Output of a DFT surrogate for possibly hypothetical materials:

[ML-DFT (r2SCAN)] Al46O23.7N30.2 glass (remark: a learned potential made the glass): static dielectric constant ε_0 = 9.6